Estimates for ideal, clean interfaces

Crystal  Theory  Remark  Result
Co2Si (001) [Pnma] on top of Fe3O4 (100) [Fd-3m]  ML-predicted r²SCAN+rVV10  -  work per unit area to separate the interface into two free surfaces 2.5 J m⁻²
BiVO4 (110) [C2/c] on top of BaBr2 (101) [Pnma]  ML-predicted r²SCAN+rVV10  -  work per unit area to separate the interface into two free surfaces 0.5 J m⁻²
In (001) [I4/mmm] on top of VB (010) [Cmcm]  ML-predicted r²SCAN+rVV10  -  work per unit area to separate the interface into two free surfaces 3.1 J m⁻²
ZrO2 (100) [P4_2/nmc] on top of CuInO2 (01-12) [R-3m]  ML-predicted r²SCAN+rVV10  -  work per unit area to separate the interface into two free surfaces 1.3 J m⁻²
I4/mmm Pt2Si(112) on P4/nmm LaOBr(001)  ML-predicted r²SCAN+rVV10  this method failed a lab check: work of separation  work per unit area to separate the interface into two free surfaces 0.3 J m⁻²
C2/m Ni3Sn4(100) on Pm-3m FeCo(110)  ML-predicted r²SCAN+rVV10  -  work per unit area to separate the interface into two free surfaces 3.2 J m⁻²
rock salt-structured TaN (110) covered by Pd (111)  ML-predicted r²SCAN+rVV10  this method has passed no lab check, and failed one on pairs that react  reversible work per unit area to separate the interface into two free surfaces 4.4 J m⁻²
AgSbF6 (100) [Ia-3] on top of SiC2N4 (100) [Pn-3m]  ML-predicted r²SCAN+rVV10  -  work per unit area to separate the interface into two free surfaces 0.8 J m⁻²
P-31c Ti6O(10-10) on Pnnm CuSe2(010)  ML-predicted r²SCAN+rVV10  -  work per unit area to separate the interface into two free surfaces 5 J m⁻²
FePt (001) [P4/mmm] on top of ZnSiAs2 (110) [I-42d]  ML-predicted r²SCAN+rVV10  this method failed a lab check: work of separation  work per unit area to separate the interface into two free surfaces 3.1 J m⁻²
Ra (100) [Im-3m] on top of Nb3Pt (111) [Pm-3n]  ML-predicted r²SCAN+rVV10  -  work per unit area to separate the interface into two free surfaces 1.8 J m⁻²
Pnnm CrB4(100) on Fd-3m Si(100)  ML-predicted r²SCAN+rVV10  this method failed a lab check: work of separation  work per unit area to separate the interface into two free surfaces 3.9 J m⁻²
F-43m ScNiBi(110) on Fm-3m NaBr(100)  ML-predicted r²SCAN+rVV10  -  work per unit area to separate the interface into two free surfaces 0.4 J m⁻²
Li (100) [Im-3m] on top of PtP2 (100) [Pa-3]  ML-predicted r²SCAN+rVV10  this method failed a lab check: work of separation  work per unit area to separate the interface into two free surfaces 2.5 J m⁻²
Zr-terminated ZrB2 (0001) covered by Ca (111)  ML-predicted r²SCAN+rVV10  this method has passed no lab check, and failed one on pairs that react  reversible work per unit area to separate the interface into two free surfaces 2.2 J m⁻²
P63/mmc Mg(0001) on Im-3m Cr(110)  ML-predicted r²SCAN+rVV10  -  work per unit area to separate the interface into two free surfaces 2.6 J m⁻²